- triclinic Nd24C2O35 (P-1), (001) surface, from the bulk band edges: ML-DFT-HSE06 (remark: 4f levels left out) ionization potential 5.2 eV
- orthorhombic Sr3NiP2 (Pnma), (112) surface, from the bulk band edges: ML-DFT-HSE06 ionization potential 2.8 eV
- monoclinic GaF2 (C2/c), (100) surface, from the bulk band edges: ML-DFT-HSE06 ionization potential 6.3 eV
- orthorhombic Rb2SrGa2CuAs3 (C2221), (100) surface, from the bulk band edges: ML-DFT-r2SCAN ionization potential 2.6 eV
- Ca2OTe (P4/nmm), (001) surface, from the bulk band edges: ML-DFT-HSE06 ionization potential 4.9 eV
- tetragonal TlGdW2O8 (I-4), (100) surface, from the bulk band edges: ML-DFT-r2SCAN ionization potential 6.9 eV
- monoclinic cadmium diarsenide (P21/c), (110) surface, from the bulk band edges: ML-DFT-r2SCAN ionization potential 4.4 eV
- KBiS2 (R-3m), (10-110) surface, from the bulk band edges: ML-DFT-HSE06 ionization potential 5.0 eV
- Cu2V2O7 (Cmcm), (001) surface, from the bulk band edges: ML-r²SCAN+U ionization potential 7.2 eV
- monoclinic Mg2CrGaSi3N8 (Cc), (010) surface, from the bulk band edges: ML-DFT-r2SCAN ionization potential 4.6 eV
- orthorhombic Ho2PdO4 (Cmce), (130) surface, from the bulk band edges: ML-DFT-HSE06 (remark: 4f levels left out) ionization potential 5.9 eV
- monoclinic CsSbS2 (C2/c), (110) surface, from the bulk band edges: ML-DFT-HSE06 ionization potential 4.0 eV